ML-r2SCAN+U gives orthorhombic Ta₂CuO₆(010) (Imm2) (from the bulk band edges) an ionization energy of 7.29 eV.
ML-r2SCAN and r2SCAN+rVV10 predicts that monoclinic C₁₀H₁₆N₂O₄ (P2₁) has a static dielectric constant κ of 3.74.
ML-r2SCAN+rVV10 with HSE06 band edges gives the PbO (001)–V (110) interface a Schottky barrier Φn of 0.49 eV.
ML-r²SCAN gives orthorhombic MnSr₂O₃ (Pca2₁) a mean linear CTE at 300 K of 11.9 ppm/°C.
ML-r²SCAN predicts that a dilute Ti solute in Sn (Fd-3m) has an impurity solution energy relative to its pure element of 1.63 eV.
ML-r²SCAN predicts that monoclinic Ba₄SiIr₂O₁₂(121) (Pm) has an ionization energy of 5.06 eV.
ML-r²SCAN predicts that amorphous Si60Y40 oxynitride with 23% N (remark: a learned potential made the glass) has an energy of formation per atom of -2.81 eV per atom.
ML-r²SCAN gives orthorhombic BiZnEuO₂(011) (Pmm2) a surface formation energy of 0.56 J/m².
ML-r2SCAN+rVV10 gives ZrSiTe/ML Sb₂Te₃ a rigid work of separation of 0.28 J/m².
ML-r2SCAN+U gives triclinic V₇Ti₁₆CuO₄₀ (P1̄) an enthalpy of formation of -3.03 eV per atom.
ML-HSE predicts that monoclinic CdCsCl₂F (P2₁/m) has an estimated band gap Eg of 5.18 eV.
ML-r²SCAN predicts that I dissolved in Ag at 600 K has a free energy of grain boundary segregation of -0.63 eV.